Estimated by a model fitted to DFT

Si on the O site paired with Y on the Hf site in monoclinic HfO2 was studied in estimated HSE06, where its binding energy (positive if they attract) (Si_O(0) + Y_Hf(-1) → Si_O–Y_Hf(-1)) equals 0.28 eV.
Within ML-estimated HSE06, the O_C-S_Si complex in 3C-SiC is found to have a binding energy associated with O_C(+1) + S_Si(+1) → O_C–S_Si(+2) of 2.1 eV.